Machine-learning estimates, not calculations

When chromium (110) with a CoSn (10-10) overlayer is calculated with ML-r²SCAN+rVV10, the ideal work of separation is 3.4 J m-2. When calcium fluoride (111) with a nickel germanide (101) overlayer is calculated with ML-r²SCAN+rVV10 (remark: this method failed a lab check: work of separation), the ideal work of separation is 0.3 J m-2. We ran ML-r²SCAN+rVV10 on Rh(111) on MoB(112) (α-MoB structure) (remark: this method has passed no lab check, and failed one on pairs that react) and found that its ideal work of separation is 4.7 J m-2. We ran ML-r²SCAN+rVV10 on Pm-3m BaZrO3(100) on Pm-3m CsBr(110) and found that its ideal work of separation is 0.6 J m-2. When Fm-3m Pt(100) on Pm-3m KMgF3(100) is calculated with ML-r²SCAN+rVV10 (remark: this method failed a lab check: work of separation), the ideal work of separation is 0.6 J m-2. We ran ML-r²SCAN+rVV10 on silicon ditelluride (0001) with an YCu5 (0001) overlayer and found that its ideal work of separation is 2 J m-2. When ErMg (110) with a BaPd (010) overlayer is calculated with ML-r²SCAN+rVV10, the ideal work of separation is 1.2 J m-2. When lanthanum oxyfluoride (101) with a dizirconium silicide (211) overlayer is calculated with ML-r²SCAN+rVV10 (remark: this method failed a lab check: work of separation), the ideal work of separation is 1.4 J m-2. We ran ML-r²SCAN+rVV10 on barium magnesium tungstate (111) with a LaGa2 (0001) overlayer (remark: this method failed a lab check: work of separation) and found that its ideal work of separation is 1.7 J m-2. When ZrW2 (111) with a Ti3O (10-10) overlayer is calculated with ML-r²SCAN+rVV10, the ideal work of separation is 4.9 J m-2. We ran ML-r²SCAN+rVV10 on P63mc GaN(0001)A on F-43m SiC(111)B and found that its ideal work of separation is 7.1 J m-2. We ran ML-r²SCAN+rVV10 on cadmium tin phosphide (110) with a V3B2 (201) overlayer (remark: this method failed a lab check: work of separation) and found that its ideal work of separation is 2.5 J m-2. We ran ML-r²SCAN+rVV10 on zinc diselenide (100) with a Cu2ZnGeTe4 (001) overlayer and found that its ideal work of separation is 0.6 J m-2. We ran ML-r²SCAN+rVV10 on gold (001) bonded to anti-CdI2-type tantalum hemicarbide (01−12) (remark: this method has passed no lab check, and failed one on pairs that react) and found that its ideal work of separation is 3.5 J m-2. When Na2PtO2 (011) with a NdMg2 (111) overlayer is calculated with ML-r²SCAN+rVV10 (remark: this method failed a lab check: work of separation), the ideal work of separation is 1.2 J m-2. When Pnma PtSi(011) on P63/mmc Os(10-10) is calculated with ML-r²SCAN+rVV10, the ideal work of separation is 3.8 J m-2. When scandium antimonide (100) with a titanium disilicide (001) (Fddd) overlayer is calculated with ML-r²SCAN+rVV10, the ideal work of separation is 1.7 J m-2. When Si3Ge (210) [diamond structure (310)] with a scandium trialuminide (100) overlayer is calculated with ML-r²SCAN+rVV10 (remark: this method failed a lab check: work of separation), the ideal work of separation is 2 J m-2. When KDyS2 (10-14) with a LiRhO2 (10-14) overlayer is calculated with ML-r²SCAN+rVV10, the ideal work of separation is 1.1 J m-2. We ran ML-r²SCAN+rVV10 on rubidium hexachloroplumbate (110) with a Zr5Te6 (11-20) overlayer (remark: this method failed a lab check: work of separation) and found that its ideal work of separation is 1.7 J m-2. We ran ML-r²SCAN+rVV10 on Sr2Sn (100) with a copper (110) overlayer (remark: this method failed a lab check: work of separation) and found that its ideal work of separation is 1.6 J m-2. When lanthanum (111) bonded to ζ-Fe2N-type ditungsten carbide (101) is calculated with ML-r²SCAN+rVV10 (remark: this method has passed no lab check, and failed one on pairs that react), the ideal work of separation is 3.2 J m-2. We ran ML-r²SCAN+rVV10 on magnesium stannide (110) with a Nb2Se (001) overlayer (remark: this method failed a lab check: work of separation) and found that its ideal work of separation is 0.8 J m-2. We ran ML-r²SCAN+rVV10 on KHoS2 (10-14) with a Pd3B (010) overlayer (remark: this method failed a lab check: work of separation) and found that its ideal work of separation is 1.2 J m-2.